Predictions of a model fitted to DFT for known or invented materials (not calculations):

1. LiCaAg2SnCd (space group P-4m2): ML-r2SCAN bulk modulus 53 GPa
2. GdInH2I3Br (space group Cc): ML-r²SCAN+rVV10 formation energy -0.9 eV per atom
3. LiCaSb (space group P-6m2): ML-r²SCAN and r²SCAN+rVV10 static dielectric constant 17
4. Ta2B(001) deposited on triclinic HfZrO4(001) [baddeleyite (001)]: ML-r²SCAN+rVV10 with HSE06 band edges (remark: this method failed a lab check) electron barrier 1.2 eV
5. stack with a mixed oxide of protactinium (75%) and tantalum (25%) between amorphous SiO2 and amorphous HfO2: ML-r2SCAN (remark: a learned potential made the glass; this method failed a lab check; the HfO2 is largely crystalline) threshold shift -0.21 V
6. melt-quenched amorphous Zr19.8Sc16.2O64: ML-r2SCAN (remark: a learned potential made the glass) static dielectric constant 23
7. amorphous Al0.9Y0.1O1.5 on 4H-SiC: ML-r²SCAN with hybrid band edges (remark: a learned potential made the glass; this method failed a lab check) electron barrier 0.9 eV
8. Sc3Zn5 (space group Pbam), Zn/Sc site exchange, charge: 0: ML-r2SCAN energy to exchange two nearby atoms 1.4 eV
9. (111) WReGa surface (space group P4/nmm): ML-r2SCAN adsorption energy of NH3 by r2SCAN -1.1 eV
10. Mg2Co2InNb5 (space group P4/mbm), neutral Mg vacancy, Mg-rich: ML-r2SCAN formation energy 2.1 eV
11. melt-quenched amorphous Si14.7Ta12.1Y5.7Sr5.3O39.8N22.4: ML-r2SCAN (remark: a learned potential made the glass) formation energy -2.4 eV/atom
12. W(110)/In2O3(11−20) (corundum type) interface: ML-r²SCAN+rVV10 with HSE06 band edges electron barrier -0.7 eV
13. TlNa2LaFe2O7 (space group Pmm2): ML-HSE06 estimated band gap 2.2 eV
14. ScY3Te6 (space group P21/m), interstitial Te diffusion, path: the easiest: ML-r²SCAN+rVV10 on a learned potential's paths migration barrier 0.4 eV
15. MgSe (space group F-43m), Mg on the Se site: ML-HSE06 (remark: further charges may be stable) transition level above valence band (+1/0) 2.7 eV
16. melt-quenched amorphous Si23.8Mg21.1O27.5N27.5: ML-r²SCAN+rVV10 (remark: a learned potential made the glass) density 2.9 g/cm³
17. LaBi2O3N (space group P21/m): ML-r²SCAN+rVV10 shear modulus 24 GPa
18. antimonene monolayer contacted by Pb(111): ML-r²SCAN+rVV10 with HSE06 band edges (remark: this method failed a lab check) electron barrier 0.6 eV
19. amorphous Se14Te86: ML-r²SCAN+D3 (remark: a learned potential made the glass) formation energy 0.1 eV/atom
20. (121) CuAuGa2Te2Se2 surface (space group C2): ML-r2SCAN surface energy 0.3 J/m²
21. (111) Ta3O2 surface (space group P4/mmm): ML-r2SCAN work function 4.0 eV
22. Re(0001)/HfO2(101) (tetragonal zirconia type) interface: ML-r²SCAN+rVV10 with HSE06 band edges electron barrier 2.4 eV
23. CoMoSe2 (space group Pmm2): ML-r²SCAN+rVV10 (remark: without LO-TO splitting) highest zone-center phonon frequency 321 cm⁻¹
24. Ca2Ir2Ga (space group Immm): ML-r2SCAN shear modulus 41 GPa
25. (101) PdAu3Zn4 surface (space group Pmma): ML-RPBE adsorption energy of OH by RPBE 0.1 eV
26. CaF2(111) on top of BaSnO3(100): ML-r²SCAN+rVV10 (remark: this method failed a lab check) work of separation 0.8 J/m²
27. HfNbS3 (space group C2/m): ML-HSE06 with spin-orbit coupling estimated band gap 0.1 eV
28. Ag4TiS4 (space group I-42m): ML-r²SCAN+rVV10 (remark: without LO-TO splitting) highest zone-center phonon frequency 416 cm⁻¹
29. ordered ZnSe0.5S0.5 (space group Cm), interstitial H, in the growth that favours it most: ML-r²SCAN with HSE06 band edges (remark: further charges may be stable) formation energy with Fermi level in mid gap 2.0 eV
30. Mg3PN (space group Pm-3m): ML-r2SCAN formation energy -0.9 eV per atom
31. film of OsB2 on c-BN(001): ML-r²SCAN with HSE06 band edges (remark: this method failed a lab check) electron barrier 2.9 eV
32. AcCdGa3 (space group I-4m2): ML-r2SCAN shear modulus 38 GPa